Ba₇Ga₅Pd₂Rh₉ (space group P3̄m1)
functional: ML-DFT (r2SCAN)
remark: without LO-TO splitting
highest phonon wavenumber at q = 0 (without LO–TO splitting): 253 cm-1

Ca₂OSe (space group P4/nmm)
functional: ML-DFT (r2SCAN)
remark: without LO-TO splitting
highest phonon wavenumber at q = 0 (without LO–TO splitting): 482 cm-1

NaFeAs (space group P4/nmm)
functional: ML-DFT (r2SCAN)
remark: without LO-TO splitting
highest phonon wavenumber at q = 0 (without LO–TO splitting): 259 cm-1

CoRhAuS₄O₁₆ (space group P1̄)
functional: ML-DFT (r2SCAN)
remark: without LO-TO splitting
highest phonon wavenumber at q = 0 (without LO–TO splitting): 1292 cm-1

SrFeV(P2O7)2 (space group P1)
functional: ML-r2SCAN+U
remark: without LO-TO splitting
highest phonon wavenumber at q = 0 (without LO–TO splitting): 1233 cm-1

Mg3In2FeAg3F18 (space group P-31c)
functional: ML-r2SCAN+U
remark: without LO-TO splitting
highest phonon wavenumber at q = 0 (without LO–TO splitting): 563 cm-1

CrNpS₃ (space group Pnma)
functional: ML-DFT (r2SCAN)
remark: without LO-TO splitting
highest phonon wavenumber at q = 0 (without LO–TO splitting): 353 cm-1

TbRu4P12 (space group Im-3)
functional: ML-DFT (r2SCAN)
remark: without LO-TO splitting
highest phonon wavenumber at q = 0 (without LO–TO splitting): 434 cm-1

CuRhF₆ (space group P312)
functional: ML-DFT (r2SCAN)
remark: without LO-TO splitting
highest phonon wavenumber at q = 0 (without LO–TO splitting): 547 cm-1

Li₄SiTe₄ (space group P6̄)
functional: ML-DFT (r2SCAN)
remark: without LO-TO splitting
highest phonon wavenumber at q = 0 (without LO–TO splitting): 420 cm-1

Sr2TiSiO6 (space group P-1)
functional: ML-DFT (r2SCAN)
remark: without LO-TO splitting
highest phonon wavenumber at q = 0 (without LO–TO splitting): 947 cm-1

SrCu2(BO3)2 (space group C2/c)
functional: ML-r2SCAN+U
remark: without LO-TO splitting
highest phonon wavenumber at q = 0 (without LO–TO splitting): 1354 cm-1

LiCaVF6 (space group P312)
functional: ML-r2SCAN+U
remark: without LO-TO splitting
highest phonon wavenumber at q = 0 (without LO–TO splitting): 566 cm-1

Ag₃HS₂ (space group R3̄m)
functional: ML-r2SCAN+rVV10
remark: without LO-TO splitting
highest phonon wavenumber at q = 0 (without LO–TO splitting): 1389 cm-1

AgTaS₃ (space group P3₁)
functional: ML-DFT (r2SCAN)
remark: without LO-TO splitting
highest phonon wavenumber at q = 0 (without LO–TO splitting): 415 cm-1

Li3NbV2O9 (space group C2/c)
functional: ML-DFT (r2SCAN)
remark: without LO-TO splitting
highest phonon wavenumber at q = 0 (without LO–TO splitting): 988 cm-1